Machine-learning estimates, not calculations

Calculations on N substituting for O adjacent to Sc substituting for Hf in ferroelectric orthorhombic hafnia with ML-estimated HSE06 hybrid DFT yield an E_b (> 0 is attractive) for Fermi energy at the conduction band edge of -0.37 eV.
Calculations on Pd on Si's site next to Se on Si's site in diamond cubic Si [Fd-3m] with ML-predicted HSE06 hybrid DFT yield an E_b (> 0 is attractive) for neutral defects of 1.53 eV.
With ML-HSE06 hybrid DFT, we obtain for Be substituting for Ga adjacent to La substituting for Ga in monoclinic gallium(III) oxide an E_b (> 0 is attractive) for (Be_Ga–La_Ga)^{0} from Be_Ga^{0} + La_Ga^{0} of 0.61 eV.
Calculations on Hf on Si's site next to P on Si's site in β-Si3N4 [P63/m] with ML-HSE06 hybrid DFT yield an E_b (> 0 is attractive) for (Hf_Si–P_Si)^{+} from Hf_Si^{0} + P_Si^{+} of 0.27 eV.
Calculations on In substituting for Si adjacent to N substituting for C in 3C-silicon carbide [#216] with ML-estimated HSE06 hybrid DFT yield an E_b (> 0 is attractive) for neutral defects of 3.07 eV.
With ML-estimated HSE06 hybrid DFT, we obtain for P substituting for In adjacent to P substituting for O in bixbyite indium(III) oxide an E_b (> 0 is attractive) for Fermi energy at mid-gap of 0.35 eV.
Calculations on Cl substituting for O adjacent to Ga substituting for Ge in rutile germania with surrogate HSE06 hybrid DFT yield an E_b (> 0 is attractive) for (Cl_O–Ga_Ge)^{0} from Cl_O^{+} + Ga_Ge^{-} of 0.7 eV.
Calculations on a Zr-site vacancy adjacent to a Cr interstitial in monoclinic zirconium dioxide [#14] with surrogate HSE06 hybrid DFT yield an E_b (> 0 is attractive) for (V_Zr–Cr_i)^{2-} from V_Zr^{4-} + Cr_i^{2+} of 3.99 eV.
With ML-estimated HSE06 hybrid DFT, we obtain for a substitutional Sn atom adjacent to a F interstitial in germanium-I an E_b (> 0 is attractive) for (Sn_Ge–F_i)^{-} from Sn_Ge^{0} + F_i^{-} of -0.01 eV.
With ML-estimated HSE06 hybrid DFT, we obtain for Na substituting for Si adjacent to Re substituting for Si in alpha-quartz silicon dioxide an E_b (> 0 is attractive) for (Na_Si–Re_Si)^{0} from Na_Si^{-} + Re_Si^{+} of 3.21 eV.
With ML-predicted HSE06 hybrid DFT, we obtain for Be substituting for Zn adjacent to Na substituting for Ga in IGZO (InGaZnO4) [#10] (chemically ordered alloy) (remark: shallow levels aren't counted) an acceptor level (-/0) above E_v of 0.85 eV.
Calculations on Co hopping between interstitial positions in boron nitride (BN) [#216] (zinc-blende, charge state 0) with estimated HSE06 hybrid DFT yield a migration barrier of 0.74 eV.
Calculations on W substituting for Ga adjacent to a H interstitial in wurtzite gallium(III) nitride [#186] with estimated HSE06 hybrid DFT (remark: shallow levels aren't counted) yield a donor level (0/+) above E_v of 2.65 eV.
Calculations on C on As's site next to Na on Ga's site in zinc-blende GaAs [F-43m] with estimated HSE06 hybrid DFT (remark: shallow levels aren't counted) yield a double acceptor level (2-/-) below E_c of 0.91 eV.
With ML-predicted HSE06 hybrid DFT, we obtain for a C interstitial adjacent to a F interstitial in theta-aluminum oxide (remark: shallow levels aren't counted) a transition level (3-/-) above E_v of 5.58 eV.
Calculations on Ta substituting for Hf adjacent to Te substituting for O in HZO (HfZrO4) [#7] (chemically ordered alloy) with estimated HSE06 hybrid DFT yield an E_b (> 0 is attractive) for (Ta_Hf–Te_O)^{3-} from Ta_Hf^{3-} + Te_O^{0} of 1.22 eV.
Calculations on W substituting for Ga adjacent to a Cr interstitial in zinc-blende gallium(III) phosphide [#216] with estimated HSE06 hybrid DFT (remark: shallow levels aren't counted) yield a double donor level (+/2+) above E_v of 0.73 eV.
Calculations on Cr migration by the interstitial mechanism in AlN [P63mc] (wurtzite, charge +2) with ML-r2SCAN meta-GGA yield a migration barrier of 2.23 eV.
Calculations on a Co interstitial adjacent to a Fe interstitial in hexagonal lanthana [#164] with ML-HSE06 hybrid DFT yield an E_b (> 0 is attractive) for (Co_i–Fe_i)^{4+} from Co_i^{2+} + Fe_i^{2+} of -0.31 eV.